Estimated by a model fitted to DFT

I41/amd Sn(100) on R-3 CaPtF6(01-12) by estimated r2SCAN+rVV10 (remark: this method failed a lab check: work of separation) => work of separation (WoS) 0.7 J m⁻²
Sc4C3(110) (I-43d)/LaSb5O12(10-14) (R-3m) by estimated r2SCAN+rVV10 => work of separation (WoS) 3.5 J m⁻²
Pd2B(010) (Pnnm)/Sn(101) (I4_1/amd) by estimated r2SCAN+rVV10 => work of separation (WoS) 2.1 J m⁻²
I4/mcm Ba3TiS5(001) on P213 ZrOS(100) by estimated r2SCAN+rVV10 => work of separation (WoS) 1.6 J m⁻²
TaSi2(10-10) (P6_422)/Nb(100) (Im-3m) by estimated r2SCAN+rVV10 => work of separation (WoS) 4.8 J m⁻²
P63mc KSnAs(10-10) on Pca21 PtGeSe(010) by estimated r2SCAN+rVV10 => work of separation (WoS) 0.8 J m⁻²
TlAgTe(100) (Pnma)/CaMg2Bi2(0001) (P-3m1) by estimated r2SCAN+rVV10 => work of separation (WoS) 0.7 J m⁻²
LaBO3(011) (Pnma)/Mg2GeO4(111) (Fd-3m) by estimated r2SCAN+rVV10 => work of separation (WoS) 2.3 J m⁻²
Nb4O5(101) (P4_2/nmc)/Ag2ZnSiS4(010) (Pc) by estimated r2SCAN+rVV10 (remark: this method failed a lab check: work of separation) => work of separation (WoS) 1.3 J m⁻²
Pnma Ir2Si(010) on Pna21 CdP2(100) by estimated r2SCAN+rVV10 (remark: this method failed a lab check: work of separation) => work of separation (WoS) 1.9 J m⁻²
Fe(110) (Im-3m)/Ir(100) (Fm-3m) by estimated r2SCAN+rVV10 => work of separation (WoS) 5.7 J m⁻²
TiTc(110) (Pm-3m)/Ca2Si(011) (Pnma) by estimated r2SCAN+rVV10 (remark: this method failed a lab check: work of separation) => work of separation (WoS) 2.1 J m⁻²
Cmcm NiB(010) on P4/nmm AcOBr(001) by estimated r2SCAN+rVV10 (remark: this method failed a lab check: work of separation) => work of separation (WoS) 0.4 J m⁻²
La(111) (Fm-3m)/MoS2(0001) (R3m) by estimated r2SCAN+rVV10 (remark: this method failed a lab check: work of separation) => work of separation (WoS) 1.4 J m⁻²
Mo(110) bonded to CoSi2(111) by estimated r2SCAN+rVV10 (remark: this method has passed no lab check, and failed one on pairs that react) => interfacial cleavage energy 4.4 J m⁻²
Pmmn Cu3Sn(100) on I-42m V3S(101) by estimated r2SCAN+rVV10 => work of separation (WoS) 2.6 J m⁻²
PdCoO2(01-12) (R-3m)/K2Se3(110) (Cmc2_1) by estimated r2SCAN+rVV10 (remark: this method failed a lab check: work of separation) => work of separation (WoS) 0.8 J m⁻²
RbN3(001) (I4/mcm)/NaF(100) (Fm-3m) by estimated r2SCAN+rVV10 => work of separation (WoS) 0.2 J m⁻²
P6/mmm SrPd5(0001) on P21 Te2O5(001) by estimated r2SCAN+rVV10 (remark: this method failed a lab check: work of separation) => work of separation (WoS) 1.5 J m⁻²
Hf2Si(211) (I4/mcm)/CdO(100) (Fm-3m) by estimated r2SCAN+rVV10 (remark: this method failed a lab check: work of separation) => work of separation (WoS) 3.1 J m⁻²
Nb2GaC(0001) (P6_3/mmc)/NiSi2(111) (Fm-3m) by estimated r2SCAN+rVV10 => work of separation (WoS) 3.9 J m⁻²
R-3m KErTe2(10-14) on Pnma Ca2Ge(100) by estimated r2SCAN+rVV10 => work of separation (WoS) 0.9 J m⁻²
Tl(10-10) (P6_3/mmc)/Ti3Se4(11-20) (P6_3/m) by estimated r2SCAN+rVV10 => work of separation (WoS) 0.4 J m⁻²
FePt(101) (P4/mmm)/NaO(10-10) (P-62m) by estimated r2SCAN+rVV10 (remark: this method failed a lab check: work of separation) => work of separation (WoS) 1.6 J m⁻²